As for In4VSmO10, its ML-estimated elastic constant C12 is 139 gigapascals.
As for Ag0.95Au0.05, its ML-estimated elastic constant C12 is 109 gigapascals.
As for Ta0.08Al0.352Ga0.528Ni3.04, its ML-estimated elastic constant C12 is 152 gigapascals.